Throughout this document, values are a machine-learned model's estimates of what the named functional would produce, not calculations or measurements. Some random noise has been added.

The ML-predicted HSE06 functional places the pair stabilization energy (energy saved by combining two neutral defects into a neutral complex) for Bi substituting for Ga in the first coordination shell of an interstitial Ni atom in zinc-blende GaAs at 0.6 eV.
If ML-predicted HSE06 is used for Mo at a site normally held by B immediately neighbouring one F atom in place of a host As atom in zinc-blende BAs, the resulting pair binding energy (energy of the isolated neutral defects minus that of the neutral pair) is 2.4 eV.
With ML-predicted HSE06, the pair binding energy (neutral charge states, negative if unbound) for the Pd_i defect and substitutional S on the Sb site on neighbouring sites in GaSb is 0.5 eV.
Estimated neutral-pair binding energy for an extra B atom between lattice sites captured by an empty Se lattice site in bulk 2H-WSe2 (ML-predicted HSE06): 3.1 eV.
The ML-predicted HSE06 prediction for the neutral complex binding energy of Sc2O3 containing one P atom in place of a host O atom and Pt occupying one Sc site as nearest neighbours is 0.7 eV.
For a system consisting of the H interstitial taken up by the La monovacancy in rhombohedral LaAlO3 (remark: all defects neutral), the ML-predicted HSE06 defect-defect binding energy is 4.7 eV.
Question: For the 1NN complex of a single Zr interstitial with Mo at a site normally held by Sc in bixbyite Sc2O3, what is the binding energy (energy released when two neutral defects form a neutral pair) in ML-predicted HSE06? Answer: 3.71 eV.
Within ML-predicted HSE06, the neutral complex binding energy for a defect pair in α-quartz SiO2 with the S interstitial next to a single Na atom replacing Si comes to 7.7 eV.
System: Pd occupying one W site with the Cu_i defect as its nearest neighbour in WS2 (P63/mmc); functional: ML-predicted HSE06; binding energy (energy released when two neutral defects form a neutral pair): about 0.87 eV.
The ML-predicted HSE06 result for the neutral complex binding energy of the first-neighbour pair formed by one Cl atom in an interstitial position and an extra Cr atom between lattice sites in cubic BN is about 4.18 eV.
For the defect-pair binding energy for an extra Co atom between lattice sites and a single F interstitial in adjacent positions in the In0.5Ga0.5As, with In and Ga in alternate (001) planes (the real alloy is mostly random) lattice (remark: all defects neutral), the ML-predicted HSE06 value is 0.9 eV.
If you need the association energy (energy released on pairing, with all species neutral) for the first-neighbour pair formed by a single Cr interstitial and the Al_i defect in zinc-blende ZnS, ML-predicted HSE06 gives 1.97 eV.
With the ML-predicted HSE06 functional, the pair binding energy (neutral charge states, negative if unbound) for La on the In sublattice next to the Ge-on-In substitution in crystalline InGaZnO4, with Ga and Zn ordered in rows works out to 0.52 eV.
Density functional theory with ML-predicted HSE06 puts the pair binding strength (energy by which the neutral pair lies below its separate neutral constituents) for the first-neighbour pair formed by Sc occupying one Mo site and one Hf atom adsorbed on the sheet in monolayer MoSe2 at 1.37 eV.
At the ML-predicted HSE06 level, the binding energy (drop in energy from two distant neutral defects to one neutral pair) for the 1NN complex of one H atom adsorbed on the sheet with an adsorbed Cu atom in monolayer MoTe2 is 1.1 eV.
